Estimated by a model fitted to DFT

Q: What does estimated HSE06 give for the 1NN complex of Y substituting for Ga with O at a site normally held by N in wurtzite GaN?
A: The binding energy for all-neutral constituents is 0.45 eV.

Task: estimate the surrogate HSE06 result for the Cl_O-Li_i complex in sapphire (Al2O3).
Answer: binding energy with the Fermi level at mid-gap -0.19 eV

Q: What does ML-predicted HSE06 give for a complex of Ag substituting for Si and interstitial Cu in α-quartz SiO2 (P3221)?
A: The charge-conserving binding energy for Ag_Si(0) + Cu_i(+2) → Ag_Si–Cu_i(+2) is 1.8 eV.

Q: What does ML-estimated HSE06 give for Sr replacing a Hf atom beside Ag substituting for Hf in monoclinic HfO2?
A: The binding energy (positive if they attract) (Ag_Hf(-2) + Sr_Hf(-2) → Ag_Hf–Sr_Hf(-4)) is -0.27 eV.

Q: What does ML-HSE06 give for C on O's site next to interstitial N in rock-salt MgO?
A: The E_B (neutral) is 2.41 eV.

Q: What does ML-HSE06 give for the nearest-neighbour pair of one H atom in an interstitial position and the Cl_C substitutional defect in 3C-SiC?
A: The binding energy (positive if they attract) (Cl_C(+3) + H_i(+1) → Cl_C–H_i(+4)) is -0.98 eV.

Task: estimate the ML-predicted HSE06 result for a nearest-neighbor pair of a Na_i interstitial and N at a Si site in diamond cubic Si (Fd-3m).
Answer: binding energy with the Fermi level at the valence band's top -0.16 eV

Q: What does estimated HSE06 give for tantalum in place of one aluminum atom beside barium at an aluminum site in wurtzite AlN?
A: The binding energy of the pair in charge state 0 is 0.82 eV.

Task: estimate the estimated HSE06 result for P substituting for Ga in the first coordination shell of one Si atom in place of a host Ga atom in InGaZnO4 (P2/m) (an ordered alloy).
Answer: pair binding energy for a Fermi level at the valence band's top -0.41 eV

Q: What does ML-estimated HSE06 give for the 1NN complex of a single Hf atom replacing O with the V_O defect in HfZrO4 (Pc) (an ordered alloy)?
A: The energy gain upon Hf_O(+4) + v_O(+2) → Hf_O–v_O(+6) is 0.07 eV.

Task: estimate the ML-predicted HSE06 result for the Zn_Si-K_i pair in β-Si3N4.
Answer: binding energy of the complex formed via Zn_Si(0) + K_i(+1) → Zn_Si–K_i(+1) 0.62 eV

Task: estimate the ML-estimated HSE06 hybrid DFT result for Cd on Ge's site next to vanadium (V, which isn't a vacancy) on Si's site in zinc-blende SiGe (F-43m) (an ordered alloy).
Answer: E_bind for Cd_Ge′′ + vanadium_Si^× → (Cd_Ge-vanadium_Si)′′ (isolated defects minus complex) 0.42 eV

Task: estimate the estimated HSE06 result for substitutional Ba on the Si site directly beside the Lu_Zr substitutional defect in zircon-type ZrSiO4.
Answer: binding energy, neutral complex from neutral partners 1.38 eV